Machine-learning estimates, not calculations

## hexagonal Hf5Si3 (10-10)/cubic Nb3Sn (110) interface
ML-estimated r²SCAN+rVV10 results
work of separation: 5.3 J/m²

## monoclinic Ir4Si5 (001)/rhombohedral B6As (0001) interface
ML-estimated r²SCAN+rVV10 results
remark: this method failed a lab check: work of separation
work of separation: 3.36 J/m²

## Sr-terminated SrZrO3 (101) (orthorhombic perovskite structure)–Sc (0001) interface
ML-estimated r²SCAN+rVV10 results
remark: this method failed a lab check: a work of adhesion's change between two substrates
work of separation: 1.45 J/m²

## Cu3Au-type VIr3 (110)/hexagonal NdGa2 (0001) interface
ML-estimated r²SCAN+rVV10 results
work of separation: 4.5 J/m²